ML estimates (not simulated directly)

Task: estimate the ML-DFT (r2SCAN) result for the lead copper iridium oxide Pb₄CuIr₂O₉ (space group #5).
Answer: estimated energy band gap 0.00 eV

Task: estimate the ML-DFT (r2SCAN) result for DyCr₆Ge₃Se₂S₁₂ (space group #12).
Answer: plasma frequency 1.16 eV

Q: What does ML-DFT (r2SCAN) give for the (113) surface of Zn2P2S7 (space group C2/m) (from the bulk band edges)?
A: The valence band maximum below the vacuum level is 6.28 eV.

Q: What does ML-r²SCAN with HSE06 band edges give for yttrium on the sodium site in NaNbB₂O₆ (space group #36) (remark: further charges may be stable)?
A: The charge-state transition level (+/0) referenced to the VBM is 4.46 eV.